{"formula": "amorphous S3Te86Ge11", "xc": "ML-r2SCAN+rVV10", "remark": "a learned potential made the glass", "volumetric mass density [g/cm³]": 5.5}
{"formula": "glassy W-Ti-Hf-Zr-O (cation ratio W:Ti:Hf:Zr = 55:23:17:5)", "xc": "ML-r2SCAN+rVV10", "remark": "a learned potential made the glass", "volumetric mass density [g/cm³]": 5.7}